Formula, Symmetry, Case, Theory, Remark, Result
Sr3Ni2, Cmmm, -, ML-r²SCAN, -, formation energy 0.05 eV per atom
"non-crystalline Ge–Si–As–Te (41 at.% Ge, 15 at.% Si, 23 at.% As and 21 at.% Te)", -, -, ML-r2SCAN+rVV10, a learned potential made the glass, volumetric mass density 4.91 g/cc
"non-crystalline As–Te–Se–S (6 at.% As, 6 at.% Te, 27 at.% Se and 61 at.% S)", -, -, ML-r²SCAN, a learned potential made the glass, static k value 7.09
Y3NiZn, Fmmm, -, ML-r²SCAN, -, plasma energy ħω_p 2.49 eV
"amorphous SiO2/HfO2 with a mixed-oxide dipole layer (50% Dy, 50% Tm, 10.9×10¹⁴ cations/cm²)", -, -, ML-r²SCAN, a learned potential made the glass; this method failed a lab check; the HfO2 is largely crystalline, ΔVT -0.316 V
Ba7Ga2Sn3Ge9Rh12, Cmmm, -, ML-HSE, -, predicted electronic band gap 0.00 eV
Na4OCl2, I4/mmm, "(210) surface, from the bulk band edges", ML-r²SCAN, -, ionization potential (IP) 3.93 eV
a-Sc0.8Nd0.2O1.29N0.14/GaN heterojunction, -, -, ML-r2SCAN with hybrid band edges, a learned potential made the glass; this method failed a lab check; 4f levels left out, electron barrier height 1.53 eV
PtZn deposited on SiGe(001), -, -, ML-r2SCAN with HSE06 band edges, this method failed a lab check, Schottky barrier to the conduction band 0.75 eV
niobium iron silicide (Nb2FeSi3), P6_3/mmc, (10-10) surface plane, ML-r²SCAN, -, surface energy per unit area 2.10 J/m^2
non-crystalline silicon aluminum oxide (Al/(Si+Al) = 0.16), -, -, ML-HSE, a learned potential made the glass, predicted electronic band gap taking tail states into account 6.16 eV
"non-crystalline aluminum barium silicon calcium oxide (Ba/(Al+Ba+Si+Ca) = 0.28, Si/(Al+Ba+Si+Ca) = 0.17, Ca/(Al+Ba+Si+Ca) = 0.16)", -, -, ML-r2SCAN with HSE06's shift, a learned potential made the glass; this method failed a lab check, predicted optical band gap (Tauc) 5.51 eV